compound	symmetry	functional	bulk elastic modulus [GPa]
monoclinic Mg3Al2CdGe2S8	P2_1	ML-r2SCAN+rVV10	50.2